# Predictions of a model fitted to DFT for possibly hypothetical materials (not first-principles results)

| crystal | space group | system | theory | surface energy [J/m²] |
|---|---|---|---|---|
| orthorhombic barium magnesium silicide (BaMgSi) | Pnma | (101) surface plane | ML-r2SCAN meta-GGA | 0.54 |
| Nb2O5 | C2/m | (101) surface | ML-r2SCAN+rVV10 | 0.84 |
| hexagonal potassium vanadium telluride (KVTe2) | P-6m2 | (0001) surface plane | ML-r2SCAN+rVV10 | 0.49 |
| orthorhombic MgSi2O5 (010) surface | Pbam | - | ML-r2SCAN meta-GGA | 1.31 |
| HgSn2 | Pna21 | (110) surface | ML-r2SCAN meta-GGA | 0.33 |
| monoclinic lanthanum indium bismuth phosphide (LaIn15Bi8P8) | C2 | (201) surface plane | ML-r2SCAN+rVV10 | 0.60 |
| tetragonal HgAsSe2 (103) surface | P42/ncm | - | ML-r2SCAN+rVV10 | 0.28 |
| rhombohedral gadolinium silver selenide (GdAg3Se3) | R-3 | (0001) surface plane | ML-r2SCAN+rVV10 | 0.45 |
| tetragonal TiSiSe4 (114) surface | I-4 | - | ML-r2SCAN+rVV10 | 0.45 |
| cubic Cr-W-Re compound CrW2Re (311) surface | F-43m | - | ML-r2SCAN meta-GGA | 3.48 |
| tetragonal ordered BaMg0.8Zn0.2 (001) surface | P4/mmm | - | ML-r2SCAN meta-GGA | 0.48 |
| cubic Zr-Re-Zn compound ZrReZn2 (221) surface | Fm-3m | - | ML-r2SCAN meta-GGA | 1.50 |